Formula, Symmetry, Case, Theory, Remark, Result
"interface between Sc and ZrO2, interfacial oxygen 4.5 nm⁻²", -, -, ML-DFT-r2SCAN, a learned potential made the glass; this method failed a lab check, metal gate effective work function 3.48 eV
TlAl2As3, P3m1, -, ML-r2SCANh, -, total (electronic + ionic) dielectric constant 12.6
BaSr7Gd4O14, C2/m, -, ML-DFT-r2SCAN, -, shear elastic modulus 59 GPa
Rb2SrPb2S4, C2/m, -, ML-r2SCAN+rVV10, -, estimated band gap E_g 1.53 eV
SiSbSe, P-3m1, -, ML-r2SCAN+rVV10, -, K_0 31.2 GPa
Am3(TeO4)4·14H2O, P-1, (10-1) surface, ML-RPBE, -, RPBE ΔE_ads(*H) -0.68 eV
"monoclinic TaS3(10-2)/tetragonal AlGaAs2(100) [zincblende (110)], coincidence cell 2", -, -, ML-r2SCAN+rVV10, this method failed a lab check, W_sep 0.29 J/m^2
Ti6MnSe2, P-62m, -, ML-DFT-HSE06, -, estimated band gap E_g 0.00 eV
amorphous Ta65Y28Ba7 oxide, -, -, ML-r2SCAN+rVV10, a learned potential made the glass, ρ 7.14 g/cc
La5Si3/AlSb(001) stack, -, -, ML-DFT-r2SCAN, -, interfacial energy -0.81 J/m^2
Ra2SrNb2O8, C2/c, (100)-oriented surface, ML-DFT-r2SCAN, -, specific surface energy 0.60 J/m^2
BaMo4N6, Cmcm, (001)-oriented surface, ML-DFT-r2SCAN, -, specific surface energy 1.19 J/m^2